{"compound": "tetragonal copper antimony disulphide (CuSbS2)", "space_group": "I-42d", "system": "at 300 K", "method": "ML-r2SCAN+rVV10", "median velocity of the phonons responsible for heat conduction [km/s]": 1.80}
{"compound": "TiSnPbO6", "space_group": "P42nm", "system": "at 300 K", "method": "ML-r2SCAN+U", "median velocity of the phonons responsible for heat conduction [km/s]": 3.07}
{"compound": "hexagonal potassium lutetium sulfide (KLuS2)", "space_group": "P6_3/mmc", "system": "at 300 K", "method": "ML-r2SCAN+rVV10", "median velocity of the phonons responsible for heat conduction [km/s]": 2.17}
{"compound": "monoclinic Mn4Fe10O21", "space_group": "C2/c", "system": "at 300 K", "method": "ML-r2SCAN+U", "median velocity of the phonons responsible for heat conduction [km/s]": 3.71}